Provenance: each value below was estimated by a machine-learned model emulating the named method, and none was calculated or measured. Some random noise has been added.

Note on Fe at an interstitial site immediately neighbouring a single Mg atom replacing Ge in SiGe, ordered as zinc blende (the real alloy is random): binding energy (cost of moving the two defects far apart, all species neutral) with ML-HSE06 is 2.2 eV.
The capture energy (drop in energy on adding one neutral interstitial to the neutral cluster) that ML-HSE06 assigns to the complex formed when interstitial C joins the SnV complex in germanium is 4.4 eV.
For a complex of one vacancy and two As and two Mg on adjoining lattice sites in Si, the full dissociation energy (cost of separating the cluster into a vacancy and individual dopants, all neutral) expected from ML-HSE06 is about 7.0 eV.
Result for interstitial H held at a single B2V defect in silicon (remark: all defects neutral), ML-HSE06 level, stepwise interstitial binding energy: 3.1 eV.
Within the ML-HSE06 approximation, the overall cluster binding energy (all species neutral, positive when more stable than the fully separated parts) for a complex of one vacancy and two Bi and two S on adjoining lattice sites in germanium takes the value 7.2 eV.
In the case of Ti at an interstitial site held at a cluster of one P substituted next to a vacancy in germanium, the trap binding energy (last interstitial only, all species neutral, positive if trapped) from ML-HSE06 is 3.02 eV.
Note that the ML-HSE06 interstitial binding energy (relative to the existing neutral cluster and a distant neutral interstitial, positive if bound) for a single As3V defect in germanium after capturing H at an interstitial site is 2.29 eV.
The ML-HSE06 trapping energy (energy released when the neutral cluster binds one more neutral interstitial) for a single B interstitial held at the vacancy-centred SnV cluster in germanium is 4.8 eV.
ML-HSE06 puts the pair binding energy for the nearest-neighbour configuration of a single N interstitial and the Zr interstitial in germanium (remark: all defects neutral) at 2.6 eV.
According to ML-HSE06, the attachment energy (one extra neutral interstitial joining a neutral cluster, positive if bound) for an extra Fe atom between lattice sites bound to a dopant-vacancy complex of composition N4V in Ge (Fd-3m) equals 1.0 eV.
In the case of the Co-on-Si substitution and Cu occupying one Si site on neighbouring sites in SiGe, ordered as zinc blende (the real alloy is random), the binding energy (neutral pair relative to its separate neutral parts, positive if bound) from ML-HSE06 is 0.3 eV.
Evaluating the binding energy for substitutional Ni on the Ge site as a nearest neighbour of an interstitial Pd atom in SiGe, ordered as zinc blende (the real alloy is random) (remark: all defects neutral) with ML-HSE06 gives about 1.6 eV.
In the case of Hf substituting for Si paired with W on the Si sublattice at nearest-neighbour distance in silicon (remark: all defects neutral), the pairwise binding energy from ML-HSE06 is 2.2 eV.
